Formula	Symmetry	Theory	Reflectance (550 nm) [%]
cubic Hf4Ni2O	Fd-3m	ML-r2SCAN	45.7
monoclinic AlBa3Ga3In2	C2	ML-r2SCAN	55.2
monoclinic Cu6MnMo4Rh	C2	ML-r2SCAN	60.6
tetragonal MoSc5Si4	P4/m	ML-r2SCAN	47.9
Ce3Hf2Zn7Ga8	Amm2	ML-r2SCAN	57.0
cubic C2Co3Mg2O3SiV	F-43m	ML-r2SCAN	40.5
orthorhombic AuBaIrSi3	Fmmm	ML-r2SCAN	44.9
tetragonal Ca2LaPt4	P4_2/mnm	ML-r2SCAN	48.1
trigonal Nb7Se18V3	P31m	ML-r2SCAN+rVV10	35.8
monoclinic Bi2GePtSr	P2_1/m	ML-r2SCAN+rVV10	50.6
orthorhombic PdSb2Sc	Pnma	ML-r2SCAN	52.3
tetragonal ClFIr6Mo6Nb6	I-4	ML-r2SCAN	59.1
orthorhombic Bi2IrTm	Cmcm	ML-r2SCAN	51.2
rhombohedral InMoSb	R-3m	ML-r2SCAN	49.1
tetragonal Ag2Al9Co2Sc7	I-42m	ML-r2SCAN	53.2
Y2Ni3RuSi4	P-4m2	ML-r2SCAN	49.4